Output of a DFT surrogate (not calculations).

[an ML model of the study of adsorption in HSE06 (starting from r2SCAN's structures)] Mg3Zr2O7(110) surface (Cmc21): HSE06-calculated fluorine adsorption energy ΔE_F = 0.60 eV
[ML-r2SCAN with HSE06's shift] a-Ti0.56Sr0.3Nb0.14O0.88N0.59 (remark: a learned potential made the glass; this method failed a lab check): predicted Tauc-plot optical bandgap = 3.28 eV
[ML-r2SCAN+rVV10] a-Te38Se25Si20As17 (remark: a learned potential made the glass): Young's modulus = 15.5 GPa
[ML-DFT (r2SCAN)] PtAg2 (P-3m1), (10-10) surface: workfunction = 4.52 eV
[ML-r2SCAN+rVV10] CaLa6HgTe8 (P-3m1): predicted bandgap = 0.00 eV
[ML-DFT (r2SCAN)] Ag2Hg3Ge3S6(100) surface (I-4m2): surface energy γ = 0.21 J/m2
[ML-DFT (r2SCAN)] Sr3La5Al2Co6Au3 (P4/mmm): plasma energy ħω_p = 2.04 eV
[ML-HSE06 + SOC] In0.375Ga0.625As/AlAs0.125Sb0.875 on InAs(001) (remark: this method failed a lab check): conduction band offset ΔEc (positive if lower in In0.375Ga0.625As) = 1.26 eV